Within ML-r²SCAN, B4CaOs4 (P4_2/n, #86) is found to have an absorptive part of the interband relative permittivity at 1.5 eV of 16.9.